| crystal | symmetry | theory | remark | result |
|---|---|---|---|---|
| Ba6Mg2Al | No. 69 | ML-r²SCAN+rVV10 | - | transverse sound velocity 1.6 km s⁻¹ |
| α-Al(111) on a cubic KHgF3(100) substrate | - | ML-r²SCAN+rVV10 with HSE06 band edges | this method failed a lab check | φ_Bp 2.3 eV |